Machine-learning estimates for known or invented materials (not calculations)

compound, functional, remark, Young modulus [GPa]
a-Zn22.4Sn10.6Ti7.8O59.2, ML-r2SCAN+rVV10, a learned potential made the glass, 110
"manganese-molybdenum-phosphorus amorphous alloy (81 at.% Mn, 8 at.% Mo and 11 at.% P)", ML-r2SCAN, a learned potential made the glass; the modulus is about 15% above a fully relaxed glass's, 109
"amorphous germanium-arsenic-tellurium-selenium (18 at.% Ge, 12 at.% As, 30 at.% Te and 40 at.% Se)", ML-r2SCAN+rVV10, a learned potential made the glass, 17
a-Te16Ta13.5Ga1.9O68.6, ML-r2SCAN+rVV10, a learned potential made the glass, 64
"amorphous germanium-boron-tellurium (10 at.% Ge, 6 at.% B and 84 at.% Te)", ML-r2SCAN+rVV10, a learned potential made the glass, 19
a-Sr37Si8.7O54.3, ML-r2SCAN+rVV10, a learned potential made the glass, 57
a-Si18.8La15.4Zn2.6O63.2, ML-r2SCAN+rVV10, a learned potential made the glass, 76
amorphous Zn61In28Ag11 oxide, ML-r2SCAN+rVV10, a learned potential made the glass, 90
"iron-niobium-molybdenum-barium amorphous alloy (73 at.% Fe, 17 at.% Nb, 5 at.% Mo and 5 at.% Ba)", ML-r2SCAN, a learned potential made the glass; the modulus is about 15% above a fully relaxed glass's, 105
a-Si26.5Sr8Al1.8O63.7, ML-r2SCAN+rVV10, a learned potential made the glass, 63
amorphous Mg38Fe29Zr27Al6, ML-r2SCAN, a learned potential made the glass; the modulus is about 15% above a fully relaxed glass's, 67
amorphous Ge18Ag20S62, ML-r2SCAN+rVV10, a learned potential made the glass, 29
a-P20.1Sn9.9O70, ML-r2SCAN+rVV10, a learned potential made the glass, 63
a-Zr28.3Hf6.2O58.3N7.2, ML-r2SCAN+rVV10, a learned potential made the glass, 145
amorphous Co60B37Ni3, ML-r2SCAN, a learned potential made the glass; the modulus is about 15% above a fully relaxed glass's, 216
a-Hf15.9Zn14.3B9.5O60.3, ML-r2SCAN+rVV10, a learned potential made the glass, 107
"iron-hafnium-zirconium-tantalum amorphous alloy (50 at.% Fe, 27 at.% Hf, 18 at.% Zr and 5 at.% Ta)", ML-r2SCAN, a learned potential made the glass; the modulus is about 15% above a fully relaxed glass's, 95
amorphous Al60Si23Zr17 oxynitride with 35% N, ML-r2SCAN+rVV10, a learned potential made the glass, 163
amorphous Ga72Y28, ML-r2SCAN, a learned potential made the glass; the modulus is about 15% above a fully relaxed glass's, 76
a-Zn21.3Al13.2Te8.1O57.4, ML-r2SCAN+rVV10, a learned potential made the glass, 86
amorphous Zr46Si42Li12 oxide, ML-r2SCAN+rVV10, a learned potential made the glass, 93
a-Y32.6Hf6.2O61.2, ML-r2SCAN+rVV10, a learned potential made the glass, 118
"amorphous gallium-hafnium-tellurium (47 at.% Ga, 26 at.% Hf and 27 at.% Te)", ML-r2SCAN+rVV10, a learned potential made the glass, 64
a-Zr24.6Bi10.5O64.9, ML-r2SCAN+rVV10, a learned potential made the glass, 101